Predictions of a model fitted to DFT for real and hypothetical materials (not simulated directly)

α-Ga2O3(11-20) covered by MoSi2
functional: ML-r²SCAN with HSE06 band edges
remark: this method failed a lab check
electron barrier: 0.30 eV

InAlAs2(001) covered by RuZn3
functional: ML-r²SCAN with HSE06 band edges
remark: this method failed a lab check
electron barrier: 0.51 eV

Ga2AsSb(001) covered by BaGe
functional: ML-r²SCAN with HSE06 band edges
remark: this method failed a lab check
electron barrier: -0.06 eV

ZrCu5 on AlGaN2(0001)
functional: ML-r²SCAN with HSE06 band edges
remark: this method failed a lab check
electron barrier: 1.52 eV

4H-SiC(000-1) covered by IrSn2
functional: ML-r²SCAN with HSE06 band edges
remark: this method failed a lab check
electron barrier: 1.43 eV

GaP(110) covered by TiNi
functional: ML-r²SCAN with HSE06 band edges
remark: this method failed a lab check
electron barrier: 1.09 eV

Ti3Pd5 on diamond(110)
functional: ML-r²SCAN with HSE06 band edges
remark: this method failed a lab check
electron barrier: 4.27 eV

CdZnTe2(001) covered by NbIr
functional: ML-r²SCAN with HSE06 band edges
remark: this method failed a lab check
electron barrier: 0.82 eV

β-Ga2O3(100) covered by NbNi3
functional: ML-r²SCAN with HSE06 band edges
remark: this method failed a lab check
electron barrier: 0.44 eV

ScPd on InGaP2(110)
functional: ML-r²SCAN with HSE06 band edges
remark: this method failed a lab check
electron barrier: 0.66 eV

Ge(100) covered by SnP3
functional: ML-r²SCAN with HSE06 band edges
remark: this method failed a lab check
electron barrier: 0.37 eV

4H-SiC(0001) covered by YGe
functional: ML-r²SCAN with HSE06 band edges
remark: this method failed a lab check
electron barrier: 1.15 eV

Ta2B on AlGaN2(0001)
functional: ML-r²SCAN with HSE06 band edges
remark: this method failed a lab check
electron barrier: 1.06 eV

3C-SiC(110) covered by Zr2Ag
functional: ML-r²SCAN with HSE06 band edges
remark: this method failed a lab check
electron barrier: 0.43 eV

Si(100) covered by LaPd5
functional: ML-r²SCAN with HSE06 band edges
remark: this method failed a lab check
electron barrier: 0.56 eV

Si(111) covered by ScNiGa2, with Zn segregation
functional: ML-r²SCAN with HSE06 band edges
remark: this method failed a lab check
electron barrier: 0.38 eV